Fm-3m RbI (100) covered by P6/mmm TaB2 (10-12), fit 2 by ML-r2SCAN+rVV10 with HSE06 band edges (remark: this method failed a lab check) => electron barrier 1.2 eV
interface of In0.6875Al0.3125P with In0.125Al0.875P0.6875Sb0.3125, pseudomorphic on GaAs(001) by ML-HSE06+SOC (remark: this method failed a lab check) => hole barrier from the first layer into the second -0.5 eV
AcSc2Al3Co6S18 (P2/m, #10) by ML-DFT (r2SCAN) => mean electron effective mass 1.4 m_e
amorphous Ge14Se52Te34 by ML-r2SCAN+rVV10 (remark: a learned potential made the glass) => Young's modulus 16 GPa
NiAl2S4 (I-42m, #121) by ML-r2SCAN and HSE06 => static dielectric constant 7
amorphous SiO2/HfO2 with an oxide layer of 75% Mo and 25% Hg by ML-DFT (r2SCAN) (remark: a learned potential made the glass; this method failed a lab check; the HfO2 is largely crystalline) => threshold shift -0.53 V
Cu2Ag3Bi3Ir2S10 (Cmc2_1, #36) by ML-HSE06 with spin-orbit coupling where it matters, over all directions => mean electron effective mass 0.5 m_e
barium in gold at 550 K by ML-DFT (r2SCAN) => free energy of segregation to grain boundaries -1.7 eV
SrTi4O9 (Pmmn, #59), neutral Ti-site vacancy (V_Ti), under titanium-rich conditions by ML-DFT (r2SCAN) => formation energy 12.8 eV
PbCeLi2Br8 (P-1, #2) by ML-hybrid DFT (HSE06) => predicted band gap 1.7 eV
Pb4MnRuO8 (Cmmm, #65) by ML-r2SCAN+U and HSE06 => static dielectric constant 43
amorphous 55In2O3-38.8SiO2-6.2WO3 (mol%) by ML-r2SCAN+rVV10 (remark: a learned potential made the glass) => density 5.8 g/cm³
TcRhO4 (P21/c) by ML-r2SCAN+U => formation energy -1.4 eV/atom
ErLaPdZn (Amm2, #38) by ML-DFT (r2SCAN) => bulk modulus 67 GPa
GaPd on a-Al2O3 by ML-DFT (r2SCAN) (remark: a learned potential made the glass; this method failed a lab check) => effective work function 4.2 eV
a-Ti0.6Y0.4O1.8 in contact with Si by ML-r2SCAN with hybrid band edges (remark: a learned potential made the glass; this method failed a lab check) => electron barrier 0.6 eV
Ni2AuAl (P4/mmm) by ML-DFT (r2SCAN) => predicted band gap 0.0 eV
(10-10) MgScSbTe surface (P6_3mc, #186) by ML-r2SCAN+rVV10 => ionization energy 5.0 eV
amorphous Si95Hf5 oxide by ML-r2SCAN+rVV10 (remark: a learned potential made the glass) => density 2.5 g/cm³
amorphous Si84Ni16 oxynitride with 48% N by ML-r2SCAN+rVV10 (remark: a learned potential made the glass) => formation energy -1.8 eV/atom
HfPd on a-HfSiO4, with 2 O/nm² at the interface by ML-DFT (r2SCAN) (remark: a learned potential made the glass; this method failed a lab check) => effective work function 4.1 eV
amorphous Si71B19Al10 oxide by ML-r2SCAN+rVV10 (remark: a learned potential made the glass) => density 2.2 g/cm³
amorphous Si0.61Zr0.27Al0.12O0.292N1.099 by ML-r2SCAN with HSE06's shift (remark: a learned potential made the glass; this method failed a lab check) => predicted Tauc gap 3.5 eV
Dy2O3 (C2/m), O migration by the interstitial mechanism, charge: 2, path: the easiest by ML-r2SCAN on a learned potential's paths => migration barrier 1.0 eV
ML SnS on a Rh (110) electrode by ML-r2SCAN+rVV10 with HSE06 band edges (remark: this method failed a lab check) => electron barrier 0.7 eV
Pt (111)/CaF2 (111) stack by ML-r2SCAN+rVV10 with HSE06 band edges => electron barrier 5.0 eV
(001) LiPbCl3 surface (P2_1/m, #11) by ML-r2SCAN+rVV10 => ionization energy 7.3 eV
ordered Ba0.75Sr2.25BiI3 (C2, #5), H interstitial (H_i) by an ML model of the study of a defect (r2SCAN, against HSE06's band edges) (remark: further charges may be stable) => defect's formation energy in mid-gap, under the growth that favours it 1.2 eV
Ag2MgSiTe4 (I-42m, #121) by ML-r2SCAN+rVV10 => bulk modulus 46 GPa
amorphous Si0.51Al0.49O0.291N0.976 by ML-r2SCAN+rVV10 (remark: a learned potential made the glass) => density 3.1 g/cm³
La(111) on LiCl(001) (rock salt structure) by ML-r2SCAN+rVV10 with HSE06 band edges => electron barrier 2.5 eV
amorphous Fe47B33Nb13Zr7 by ML-DFT (r2SCAN) (remark: a learned potential made the glass) => density 7.2 g/cm³